# Neural-network predictions (not calculations)

ML-r2SCAN meta-GGA run on Al5O6(AsO4) (P2/m, No. 10), neutral Al vacancy, Al-rich growth conditions finished: formation energy = 12.97 eV
ML-r2SCAN meta-GGA run on CaLa3Au2 (I-42m) finished: plasma frequency = 2.03 eV
ML-r2SCAN+D3 run on non-crystalline Ge17Te62S21 (remark: a learned potential made the glass) finished: estimated gap without tail states = 1.10 eV
ML-r2SCAN with HSE06 band edges run on Ca2Si (Pnma), Sn on Ca's site (remark: further charges may be stable) finished: transition level above valence band (0/-1) = 0.61 eV
ML-r2SCAN+rVV10 run on In4Sn3O12(001) on a BaO2(001) substrate (remark: this method failed a lab check) finished: work of separation = 0.84 J/m²
ML-r2SCAN+rVV10 run on non-crystalline 58.5TiO2-17Al2O3-24.6ZrO2 (mol%) (remark: a learned potential made the glass) finished: density = 4.13 g/cm³
ML-r2SCAN meta-GGA run on Pd (Fm-3m), dilute Sn solute finished: heat of solution from its element = -2.04 eV
ML-r2SCAN, quasi-harmonic to first order run on In4Ga3Cu16Ge (C2/m) finished: mean linear thermal expansion at 300 K by r2SCAN = 17.4 10⁻⁶/K
ML-r2SCAN+rVV10, quasi-harmonic to first order run on In6Ga2Sn3Se3S12 (Cc) finished: mean linear thermal expansion at 300 K by r2SCAN = 9.8 10⁻⁶/K
ML-r2SCAN with HSE06 band edges run on ErS in contact with InAlAs2(110) (remark: this method failed a lab check; 4f levels left out) finished: electron barrier = 0.59 eV
ML-HSE06 hybrid DFT run on Ba2GaTaO6 (I4/m, No. 87) finished: formation energy = -2.84 eV/atom
ML-DFT (PBEsol) run on Rh21Sn2B6 (Fm-3m, No. 225) finished: phonon-limited resistivity at 300 K = 36.2 μΩ cm
ML-r2SCAN+rVV10 run on Ba9Sr3In2As10 (Pca21, No. 29) finished: mean electron effective mass = 0.45 m_e
ML-r2SCAN meta-GGA run on SiNi2Ir3Pb (P4/mbm, No. 127), Ir and Si on each other's sites, charge: 0 finished: energy to exchange two nearby atoms = 1.66 eV
ML-r2SCAN+rVV10 run on non-crystalline 52.9SiO2-23.5P2O5-23.5B2O3 (mol%) (remark: a learned potential made the glass) finished: Young's modulus = 49.7 GPa
ML-r2SCAN with HSE06's shift run on non-crystalline 61P2O5-30.5SiO2-8.5B2O3 (mol%) (remark: a learned potential made the glass; this method failed a lab check) finished: estimated Tauc gap = 7.49 eV